# Approximate values from a learned model for real and hypothetical materials (not calculations)

two-layer YCl₃; ML-r2SCAN+rVV10 (remark: this method failed a lab check); work of separation 0.15 J/m²
Sc₅Ni₂Bi (P4/mmm); ML-DFT (PBEsol); formation energy -0.4 eV per atom
KHf₂TiN₄ (R3̄m); ML-DFT (r2SCAN); formation energy -1.6 eV per atom
WSi₂As₄ (P6̄m2); ML-DFT (r2SCAN); hole mass 0.6 m_e
Hg₃Ti₂O₇(310) surface (Cmc2₁), from the bulk band edges; ML-DFT (r2SCAN); ionization energy 6.4 eV
YCo₂Si₄(011̄5) surface (R3̄m); ML-DFT (r2SCAN); surface energy 1.5 J/m²
GdIn₃O₆ (P3̄m1); ML-hybrid DFT (HSE06); electronic permittivity 4.0
La₄YTi₄N₁₀(101) surface (I4̄m2); ML-DFT (r2SCAN); surface energy 1.4 J/m²